formula; method; remark; result
a-Si0.79Al0.15B0.06O1.895; ML-r2SCAN with HSE06's shift; "a learned potential made the glass; this method failed a lab check"; predicted Tauc bandgap Eg 7.29 eV
GaP0.9375Sb0.0625/Al0.375Ga0.625As on Zn0.6875Cd0.3125S(001); ML-HSE06+SOC; this method failed a lab check; valence band discontinuity ΔEv (positive if higher in the first layer) -0.14 eV